Estimates, from a fitted model

For each compound: ML-estimated forbidden gap [eV]; ML-estimated Debye temperature [K]; ML-estimated coefficient of thermal conductivity [W m⁻¹ K⁻¹]; ML-estimated bulk modulus [GPa]
CsTa3Te2O12, 3.88, 303, 1.71, 76
SrMgGe0.9Si0.1S4, 3.36, 304, 1.33, 43
Cs2CaV4O12, 2.88, 313, 1.59, 46
Zr0.88Ta0.12O2, 4.44, 533, 3.74, 190
Cs0.95Rb0.05SbTe2, 0.51, 128, 0.53, 17
Eu2Cu2Cd2S5, 2.01, 239, 1.32, 58
Ba2Fe0.05Cu1.95Te2P2O13, 2.91, 326, 1.72, 60
Rh6B32Se21, 1.69, 403, 12.2, 100